Rough figures, taken from calculations and perturbed at random

Calculations on a nearest-neighbor pair of interstitial lithium and barium on the hafnium site in monoclinic HfO2 with approximate HSE06 (remark: the host may rearrange around Ba_Hf–Li_i(+1); the host may rearrange around Ba_Hf(+1); a lower state of Ba_Hf(+1) may be missing) yield a binding energy (positive if they attract) (Fermi level at the host's own trapped hole's level) of -0.07 eV.